Estimates for ideal, clean interfaces

ML-estimated r²SCAN+rVV10 gives a film of Ti9Se2(100) on ZrTe2(0001) a work per unit area to separate the interface into two free surfaces of 1.83 J/m². ML-estimated r²SCAN+rVV10 gives P63/mmc Zn(0001) on P21/c Co2Al9(101) a work per unit area to separate the interface into two free surfaces of 2.23 J/m². ML-estimated r²SCAN+rVV10 predicts that Al(111)/AlPO4(10−12) (berlinite structure) (remark: this method failed a lab check: a work of adhesion's change between two substrates) has a reversible work per unit area to separate the interface into two free surfaces of 0.8 J/m². ML-estimated r²SCAN+rVV10 predicts that a film of MoB2(10-11) on TiSi2(021) [Cmcm] has a work per unit area to separate the interface into two free surfaces of 3.65 J/m². ML-estimated r²SCAN+rVV10 predicts that a film of RbBr(110) on LaLuO3(100) has a work per unit area to separate the interface into two free surfaces of 0.49 J/m². ML-estimated r²SCAN+rVV10 gives P4/mmm NbIr(110) on I4/mcm W2B(001) a work per unit area to separate the interface into two free surfaces of 6.59 J/m². ML-estimated r²SCAN+rVV10 gives a film of FeAs2(010) on CdP2(010) a work per unit area to separate the interface into two free surfaces of 0.58 J/m². ML-estimated r²SCAN+rVV10 gives a film of PdGe(111) on Ho(10-11) a work per unit area to separate the interface into two free surfaces of 3.6 J/m². ML-estimated r²SCAN+rVV10 predicts that a film of KAgO(110) on InSe(0001) [P-6m2] has a work per unit area to separate the interface into two free surfaces of 0.3 J/m². ML-estimated r²SCAN+rVV10 gives a film of IrGe(001) on MgTe(11-20) (remark: this method failed a lab check: work of separation) a work per unit area to separate the interface into two free surfaces of 1.05 J/m². ML-estimated r²SCAN+rVV10 gives a film of BiNbO4(010) on Ba3As2O8(0001) a work per unit area to separate the interface into two free surfaces of 0.74 J/m². ML-estimated r²SCAN+rVV10 gives a film of SrBiO3(011) on Rb2TeCl6(111) a work per unit area to separate the interface into two free surfaces of 0.38 J/m².